Estimated by a model fitted to DFT

compound, functional, remark, work of separation [J/m^2]
Pm-3m TbHg(100) on I4/mcm Ta2B(001), estimated r²SCAN+rVV10, -, 3.5
Fm-3m Au(111) on I4/m Zr5Te4(110), estimated r²SCAN+rVV10, -, 1.5
Mo2N (001) [I41/amd]/PtAl (100) [P213] stack, estimated r²SCAN+rVV10, -, 2.8
La(001) on ZrO2(001) (tetragonal zirconia structure), estimated r²SCAN+rVV10, this method failed a lab check: a work of adhesion's change between two substrates, 1.6
Cu (100) [Fm-3m]/Co (10-10) [P63/mmc] stack, estimated r²SCAN+rVV10, -, 3.7
Fm-3m TiC(100) on Ccce AuSn4(010), estimated r²SCAN+rVV10, -, 1.3
NiAl (110) coating on MoN (0001), estimated r²SCAN+rVV10, "this method has passed no lab check, and failed one on pairs that react", 2.9
Pm-3m Cu3Au(110) on Cmce Ga(111), estimated r²SCAN+rVV10, -, 2.5
Ni3Sn4 (001) [C2/m]/CrSb (0001) [P63/mmc] stack, estimated r²SCAN+rVV10, -, 1.8
Bi (01-12) [R-3m]/Sn (100) [I41/amd] stack, estimated r²SCAN+rVV10, -, 0.8
SiO2 (01-11) [P3221]/Ba2ZrS4 (001) [I4/mmm] stack, estimated r²SCAN+rVV10, -, 1.5
BaSnO3 (110) [Pm-3m]/NbFeSb (110) [F-43m] stack, estimated r²SCAN+rVV10, -, 2.5
Fe2B (101) [I4/mcm]/SrZnO2 (101) [Pnma] stack, estimated r²SCAN+rVV10, this method failed a lab check: work of separation, 1.3
LaCuOS (001) [P4/nmm]/CaSnO3 (10-14) [R-3] stack, estimated r²SCAN+rVV10, -, 1.1
K3Bi (0001) [P63/mmc]/B6P (01-12) [R-3m] stack, estimated r²SCAN+rVV10, -, 0.6
W (110) [Im-3m]/Fe (111) [Im-3m] stack, estimated r²SCAN+rVV10, -, 4.8
LaMg2 (100) [Fd-3m]/TiB2 (10-12) [P6/mmm] stack, estimated r²SCAN+rVV10, -, 3.6
TiC (100) [Fm-3m]/Hf2Ge (211) [I4/mcm] stack, estimated r²SCAN+rVV10, -, 2.9
TiSi2 (001) [Cmcm]/TbN (100) [Fm-3m] stack, estimated r²SCAN+rVV10, this method failed a lab check: work of separation, 1.8
ZrSiSe (001) [P4/nmm]/ZrB12 (110) [Fm-3m] stack, estimated r²SCAN+rVV10, -, 1.1
Pt3Sn (111) coating on IrO2 (110), estimated r²SCAN+rVV10, "this method has passed no lab check, and failed one on pairs that react", 2.3
FePt (001) [P4/mmm]/TaB2 (0001) [P6/mmm] stack, estimated r²SCAN+rVV10, -, 6.1
SrTe (100) [Fm-3m]/AlGaN2 (100) [Pmc21] [wurtzite (11-20)] stack, estimated r²SCAN+rVV10, -, 0.6
P63/mmc AlTi4N3(0001) on R-3m PtCoO2(0001), estimated r²SCAN+rVV10, -, 7.9